Values estimated by a neural network for materials that may not exist (not calculations):

Within ML-HSE06, chlorine replacing oxygen in strontium stannate (SrSnO3) (P63/mmc, No. 194) (remark: further charges may be stable) is found to have an E(+/0) - E_VBM of 3.50 eV.

Within ML-HSE06, O on Sb's site in Rb3Sb (P63/mmc) (remark: further charges may be stable) is found to have an E(+/0) - E_VBM of 0.61 eV.

Within ML-r²SCAN with HSE06 band edges, an oxygen interstitial in In5As11O24 (P43212, No. 96) (remark: further charges may be stable) is found to have an E(+/0) - E_VBM of 0.84 eV.

Within ML-r²SCAN with HSE06 band edges, a silicon monovacancy in Al2Si2O7 (C2/m, No. 12) (remark: further charges may be stable) is found to have an E(+/0) - E_VBM of 2.28 eV.

Within ML-DD-RSH-CAM, a sodium interstitial in Na8N2Se (I41md, No. 109) (remark: further charges may be stable) is found to have an E(+/0) - E_VBM of 2.29 eV.

Within ML-r²SCAN with HSE06 band edges, an oxygen monovacancy in CaMg3O4 (Pmmm, No. 47) (remark: further charges may be stable) is found to have an E(+/0) - E_VBM of 3.85 eV.

Chlorine replacing oxygen in Ca4Sb2O (I4/mmm, No. 139) was studied in ML-DD-RSH-CAM (remark: further charges may be stable), where its E(+/0) - E_VBM equals 1.73 eV.

Interstitial In in ScIn3C3 (R32) was studied in ML-HSE06 (remark: further charges may be stable), where its E(+/0) - E_VBM equals 0.79 eV.

Within ML-r²SCAN with HSE06 band edges, molybdenum replacing arsenic in MgAs2 (I4122, No. 98) (remark: further charges may be stable) is found to have an E(+/0) - E_VBM of 0.76 eV.

Vanadium replacing tin in calcium stannate (CaSnO3) (Pnma, No. 62) was studied in ML-r²SCAN with HSE06 band edges (remark: further charges may be stable), where its E(+/0) - E_VBM equals 2.69 eV.

A phosphorus interstitial in Zn2GeSiP4 (I-4, No. 82) was studied in ML-HSE06 (remark: further charges may be stable), where its E(+/0) - E_VBM equals 0.99 eV.

Within ML-DD-RSH-CAM, O vacancy in YSiBO5 (P3121) (remark: further charges may be stable) is found to have an E(+/0) - E_VBM of 5.48 eV.

A copper interstitial in CuSi2P3 (Cc, No. 9) was studied in ML-r²SCAN with HSE06 band edges (remark: further charges may be stable), where its E(+/0) - E_VBM equals 0.93 eV.

Vanadium replacing hafnium in Ca2Hf7O16 (R-3, No. 148) was studied in ML-r²SCAN with HSE06 band edges (remark: further charges may be stable), where its E(+/0) - E_VBM equals 2.40 eV.

Zirconium replacing neodymium in SrNdAsSe (R3m, No. 160) was studied in ML-DD-RSH-CAM (remark: further charges may be stable; 4f levels left out), where its E(+/0) - E_VBM equals 1.24 eV.

Antisite tellurium on the calcium sublattice in ordered Ba0.8Ca0.2Te (R-3m, No. 166) was studied in ML-r²SCAN+rVV10 with HSE06 band edges (remark: further charges may be stable), where its E(+/0) - E_VBM equals 0.46 eV.